Approximate values from a learned model for materials that may not exist (not first-principles results).

With ML-r2SCAN+rVV10, we obtain for the (001) surface of RbRu₄Ga₂As₂ (#139) a work function of 1.48 eV.

With ML-r2SCAN+rVV10 with HSE06 band edges, we obtain for tetragonal AlInP₂(001) [zincblende (100)] deposited on hexagonal WSe₂(0001) a VBM of the film relative to the substrate of 0.24 eV.

With ML-r2SCAN+rVV10, we obtain for P6222 NbGe2(10-11) on C2/c SrGeO3(10-1) (remark: this method failed a lab check) a work of separation of 0.83 J/m².

Calculations on Hf₃Mg₂Ti₃₆Zn₆Ga (#1) with ML-DFT-r2SCAN yield a bulk modulus B of 106 GPa.

Calculations on Zn on Al's site in Al2GeO4F2 (Pnma) with ML-DFT-HSE06 (remark: further charges may be stable) yield a (0/−1) acceptor level above the valence band of 1.16 eV.

With ML-r2SCAN+rVV10, we obtain for a cubic KI(110)/trigonal CaCd₂As₂(0001) stack (remark: this method failed a lab check) a work of separation of 0.38 J/m².

Calculations on C₁₅H₁₉ClO₃ (#2) (at 300 K) with ML-DFT-r2SCAN yield a phonon thermal conductivity of the isotopically pure crystal of 1.35 W/(m·K).

Calculations on ZnBiSb (P1) with ML-DFT-r2SCAN yield an E_f of 0.06 eV atom⁻¹.

With ML-r2SCAN+rVV10, we obtain for glassy 76.9HfO₂-9.9Ta₂O₅-8.8CaO-4.4WO₃ (mol%) (remark: a learned potential made the glass) a formation energy E_f of -3.51 eV atom⁻¹.

Calculations on the Si(001)/VP interface, with P segregated at the interface with ML-r2SCAN with HSE06 band edges (remark: this method failed a lab check) yield a Φ_Bn of 0.47 eV.

Calculations on a zirconium vacancy in ordered PbHf₀.₅Zr₀.₅O₃ (#8) (in the growth that favours it most) with ML-r2SCAN with HSE06 band edges (remark: further charges may be stable) yield a formation energy with the Fermi level at midgap of 0.28 eV.

Calculations on Co2Si on Si(111), with segregated Hf with ML-r2SCAN with HSE06 band edges (remark: this method failed a lab check) yield a Φ_Bn of 0.36 eV.

With ML-DFT-r2SCAN, we obtain for Co₂N₅ (#2) a predicted energy band gap of 0.00 eV.

With ML-DFT-r2SCAN, we obtain for the (120) surface of MgTaCr3Ga (Amm2) a work function of 3.96 eV.

With ML-r2SCAN+rVV10, we obtain for Ti₂O₂Br₄ (#14) an electron band mass of 5.3 m_e.

With ML-r2SCAN+rVV10 with HSE06 band edges, we obtain for an orthorhombic Fe₃C(110)/monoclinic ZrO₂(110) Schottky contact (remark: this method failed a lab check) a Φ_Bn of 1.59 eV.

With ML-r2SCAN+rVV10, we obtain for amorphous As37Ge26Se37 (remark: a learned potential made the glass) a material density of 4.60 g/cc.

Calculations on C2/m Ni3Sn4(100) on Fd-3m Ti2C(100) with ML-r2SCAN+rVV10 (remark: this method failed a lab check) yield a work of separation of 3.25 J/m².

Calculations on BaSrZrTi2O8 (C2) with ML-DFT-HSE06 (remark: without LO-TO splitting) yield a top zone-centre optical mode of 846 cm⁻¹.

With ML-PBEsol+U, we obtain for columbite-type CaNb₂O₆ a static dielectric constant κ of 19.3.

Calculations on the (100) surface of ordered MgGeAs₁.₅Sb₀.₅ (#5) (from the bulk band edges) with ML-DFT-r2SCAN yield an ionization potential (IP) of 5.04 eV.

With an ML model of a dielectric-dependent hybrid + SOC, we obtain for LaGa0.25Sc0.75O3/Sr0.5Ca0.5Zr0.75Ti0.25O3 on LaInO3(001) (remark: this method failed a lab check) a CBM of the second layer relative to the first layer of -1.84 eV.

With ML-DFT-r2SCAN, we obtain for the Ga₂AsSb(001)/ErGa₂ interface an interfacial energy per unit area (γ_int) of 0.36 J/m².

Calculations on Ca₂AcMnO₇ (#8) with ML-r2SCAN+U yield an effective hole mass of 3.8 m_e.